ML estimates.

| formula | theory | remark | result |
|---|---|---|---|
| interface of Ga$_{0.6875}$In$_{0.3125}$As with AlP$_{0.0625}$As$_{0.9375}$, pseudomorphic on Ge(110) | ML-HSE06+SOC | this method failed a lab check | valence-band edge of the first layer above that of the second layer 0.77 eV |
| Sc3In on In2AsP(001) | ML-r²SCAN | - | areal energy density of the interface -1.68 J/m^2 |